Output of a DFT surrogate for possibly hypothetical materials (not first-principles results):

Sm₂RhZrO₆ (No. 14), at 300 K by ML-DFT-r2SCAN → median lifetime of heat-carrying phonons 9.9 ps
Sn₂SeS (No. 31), at 300 K by ML-r2SCAN+rVV10 → median lifetime of heat-carrying phonons 9.3 ps